Surrogate-model predictions

{"compound": "P63mc MoN(11-20) on F-43m AlP(110)", "method": "ML-predicted r2SCAN+rVV10", "remark": "this method failed a lab check: work of separation", "work of separation (WoS) [J/m²]": 1.99}
{"compound": "cubic Mo(110)/rhombohedral RbHoSe₂(101̄4) interface", "method": "ML-predicted r2SCAN+rVV10", "remark": "this method failed a lab check: work of separation", "work of separation (WoS) [J/m²]": 1.41}
{"compound": "cubic LaCd(110)/rhombohedral KLaO₂(101̄4) interface", "method": "ML-predicted r2SCAN+rVV10", "remark": "this method failed a lab check: work of separation", "work of separation (WoS) [J/m²]": 0.84}
{"compound": "cubic Pb(110)/cubic InP(100) interface", "method": "ML-predicted r2SCAN+rVV10", "remark": "this method failed a lab check: work of separation", "work of separation (WoS) [J/m²]": 0.96}
{"compound": "tetragonal CuGaTe₂(110)/rhombohedral RbSmSe₂(0001) interface", "method": "ML-predicted r2SCAN+rVV10", "work of separation (WoS) [J/m²]": 0.24}
{"compound": "Ir(111) on Zr-ended Zr2SnC(0001) (211 MAX structure)", "method": "ML-predicted r2SCAN+rVV10", "remark": "this method has passed no lab check, and failed one on pairs that react", "interfacial cleavage energy [J/m²]": 5.63}
{"compound": "Rh(111) bonded to Nb₂C(0001) (anti-CdI2 structure)", "method": "ML-predicted r2SCAN+rVV10", "remark": "this method has passed no lab check, and failed one on pairs that react", "interfacial cleavage energy [J/m²]": 6.01}
{"compound": "Be(0001) bonded to Y₂Si₂O₇(110) (thortveitite structure)", "method": "ML-predicted r2SCAN+rVV10", "remark": "this method failed a lab check: a work of adhesion's change between two substrates", "interfacial cleavage energy [J/m²]": 0.92}
{"compound": "Al(111) bonded to ScN(001) (rock salt structure)", "method": "ML-predicted r2SCAN+rVV10", "remark": "this method failed its lab check", "interfacial cleavage energy [J/m²]": 1.17}
{"compound": "W(110) (Im3̄m)/tetragonal CoGa₃(001) interface", "method": "ML-predicted r2SCAN+rVV10", "work of separation (WoS) [J/m²]": 3.95}
{"compound": "cubic RuSi(110)/cubic TlBr(110) interface", "method": "ML-predicted r2SCAN+rVV10", "work of separation (WoS) [J/m²]": 0.81}
{"compound": "tetragonal MnPd(101)/tetragonal NbGa₃(112) interface", "method": "ML-predicted r2SCAN+rVV10", "work of separation (WoS) [J/m²]": 2.97}
{"compound": "hexagonal SrAgP(101̄0)/orthorhombic TlI(111) interface", "method": "ML-predicted r2SCAN+rVV10", "work of separation (WoS) [J/m²]": 0.73}
{"compound": "cubic PaAs(100)/monoclinic ZrO₂(111) interface", "method": "ML-predicted r2SCAN+rVV10", "remark": "this method failed a lab check: work of separation", "work of separation (WoS) [J/m²]": 1.52}
{"compound": "tetragonal Ba₂PbO₄(001)/tetragonal YPO₄(110) interface", "method": "ML-predicted r2SCAN+rVV10", "work of separation (WoS) [J/m²]": 0.65}
{"compound": "Fm-3m VN(100) on Fm-3m RbI(110)", "method": "ML-predicted r2SCAN+rVV10", "remark": "this method failed a lab check: work of separation", "work of separation (WoS) [J/m²]": 0.33}